According to ML-DFT-r2SCAN, Ba2TbTmAg2Te6 (space group R3) has a r2SCAN electronic dielectric constant of 7.9.
According to ML-DFT-r2SCAN, Cu4GeB (space group No. 62) has a ΔH_f of 0.1 eV per atom.
At the ML-r2SCAN+rVV10 level, ZrO2 (001) (P42/nmc) with a CsPbBr3 (100) (Pm-3m) overlayer (remark: this method failed a lab check) shows a work per unit area to separate the interface into two free surfaces of 0.6 J/m².
According to ML-r2SCAN with HSE06's shift, glassy Ti0.58Nb0.23Al0.19O2.02 (remark: a learned potential made the glass; this method failed a lab check) has a predicted E_Tauc of 4.1 eV.
At the ML-DFT-r2SCAN level, a (111)-oriented surface of TlHfO(AsO4) (space group No. 76) shows a specific surface energy of 0.9 J/m².
At the ML-DFT-HSE06 level, C30H36N2O2 (space group No. 1) shows a predicted energy gap of 3.7 eV.
According to ML-r2SCAN with HSE06 band edges, Cr3Si on H-terminated diamond(110) (remark: this method failed a lab check) has a barrier height Φ_Bn of 4.9 eV.
According to ML-r2SCAN+rVV10 with HSE06 band edges, the Al (111) (Fm-3m)/KAgO (110) (I4/mmm) interface (remark: this method failed a lab check) has a barrier height Φ_Bn of 0.5 eV.
According to ML-DFT-r2SCAN, CaNi4Ga2 (space group No. 55) has a modulus of elasticity in shear of 57 GPa.
At the ML-r2SCAN+rVV10 with HSE06 band edges level, P-31m Ta2N(10-10) on Cmcm MgTi2O5(001) (remark: this method failed a lab check) shows a barrier height Φ_Bn of 0.5 eV.
According to ML-DFT-r2SCAN, Ni3Sr on amorphous HfO2 (remark: a learned potential made the glass) has an unrelaxed W_sep of 2.3 J/m².
At the ML-DFT-r2SCAN level, a neutral niobium vacancy defect (Vac(Nb)) in NbC (space group No. 225) (Nb-rich) shows an energy of formation of 4.3 eV.
At the ML-DFT-r2SCAN level, V6Mg5 (space group No. 12) shows a room-temperature resistivity of 69 μΩ-cm.
According to ML-r2SCAN+rVV10, NaInThCl6 (space group No. 163) has an average electron effective mass of 13 m₀.
At the ML-DFT-r2SCAN level, a (010)-oriented surface of CeHfO4 (space group No. 15) shows an adsorption energy E_ads of O at the r2SCAN level of 3.4 eV.
According to ML-r2SCAN+U, with HSE06's ε∞, Ge2O(BO3)2 (space group No. 8) has a static dielectric constant ε_0 of 4.4.